Machine-learning estimates, not calculations

We ran ML-estimated r2SCAN+rVV10 on Fm-3m BaF$_2$(111) covered by P6$_3$/mmc Ti$_2$GaC(0001) (remark: this method failed a lab check: work of separation) and found that its work of interfacial separation is 0.97 J/m2.
When P2$_1$3 PtAl(111) covered by Pm-3m TiRu(111) is calculated with ML-estimated r2SCAN+rVV10, the work of interfacial separation is 4.17 J/m2.
We ran ML-estimated r2SCAN+rVV10 on R-3c AlF$_3$(01-12) covered by R-3c TeO$_3$(01-12) and found that its work of interfacial separation is 2.46 J/m2.
When Fm-3m LuS(100) on I4/mmm In(101) is calculated with ML-estimated r2SCAN+rVV10, the work of interfacial separation is 1.12 J/m2.
When Im-3m Nb(110) covered by Pm-3m CuAu$_3$(100) is calculated with ML-estimated r2SCAN+rVV10, the work of interfacial separation is 4.16 J/m2.
We ran ML-estimated r2SCAN+rVV10 on P6$_3$/mcm Zr$_5$Si$_3$(10-11) covered by Cmce Ga(001) and found that its work of interfacial separation is 2.83 J/m2.
We ran ML-estimated r2SCAN+rVV10 on Pm-3m Na$_3$OCl(110) covered by Fd-3m LaNi$_2$(111) (remark: this method failed a lab check: work of separation) and found that its work of interfacial separation is 1.11 J/m2.
When cubic Tl2PtCl6(100) covered by cubic LuPd(110) is calculated with ML-estimated r2SCAN+rVV10 (remark: this method failed a lab check: work of separation), the work of interfacial separation is 1.51 J/m2.
When Im-3m Cr(111) covered by Fm-3m Pt(111) is calculated with ML-estimated r2SCAN+rVV10, the work of interfacial separation is 5.33 J/m2.
When Fd-3m ScNi$_2$(111) covered by R-3m PdCoO$_2$(0001) is calculated with ML-estimated r2SCAN+rVV10, the work of interfacial separation is 5.46 J/m2.
We ran ML-estimated r2SCAN+rVV10 on R-3m SnSb$_2$Te$_4$(0001) covered by Cc Cu$_2$GeS$_3$(010) and found that its work of interfacial separation is 0.31 J/m2.
When I4/mmm TiAl3(001) on I-4 ZnAl2Se4(001) is calculated with ML-estimated r2SCAN+rVV10 (remark: this method failed a lab check: work of separation), the work of interfacial separation is 1.79 J/m2.
When P6$_3$/mmc GaS(0001) covered by Im-3m K(111) is calculated with ML-estimated r2SCAN+rVV10 (remark: this method failed a lab check: work of separation), the work of interfacial separation is 0.55 J/m2.
We ran ML-estimated r2SCAN+rVV10 on I4/mcm CoSn2(110) on C2/c Ba2ZnO3(001) (remark: this method failed a lab check: work of separation) and found that its work of interfacial separation is 0.96 J/m2.
We ran ML-estimated r2SCAN+rVV10 on Cmc2$_1$ Si$_2$N$_2$O(110) covered by P-3m1 Cs$_2$PtC$_2$(11-20) and found that its work of interfacial separation is 1.37 J/m2.
We ran ML-estimated r2SCAN+rVV10 on Fm-3m Cu(110) covered by P-6m2 ZrTe(10-11) and found that its work of interfacial separation is 2.81 J/m2.